Q: What does ML-r²SCAN with HSE06 band edges give for Ca5Sb3/AlGaN2(0001) (remark: this method failed a lab check)?
A: The Schottky barrier to the valence band is 3.31 eV.

Q: What does ML-r²SCAN+U+rVV10 give for MoAgCsCl6 (space group P-1, No. 2)?
A: The density of states effective mass for electrons is 4.2 m_e.

Task: estimate the ML-r²SCAN+U result for TiCo2Si4O12 (space group P4/nbm, No. 125).
Answer: hole effective mass in the ab plane 8.8 m_e

Q: What does ML-r²SCAN + spin-orbit coupling give for C16H13FBa2O2 (space group P-1, No. 2)?
A: The conduction-band spin-splitting constant α is 0.0000 eV Å.

Q: What does ML-r²SCAN + spin-orbit coupling give for Ti2Fr4I3F9 (space group Fm-3m, No. 225)?
A: The conduction-band spin-splitting constant α is 0.0000 eV Å.

Task: estimate the ML-r²SCAN+rVV10 result for ZnLiNaTe2 (space group P3m1, No. 156).
Answer: E(VB) − E(VB−1) 0.000 eV

Q: What does ML-r²SCAN+U give for RuNi4Lu3Br20 (space group Fmm2, No. 42)?
A: The m*_DOS,h is 4.1 m_e.

Task: estimate the ML-DFT-r2SCAN result for PtRh4Sr2B4 (space group Fmmm, No. 69).
Answer: longitudinal wave velocity 5.77 km/s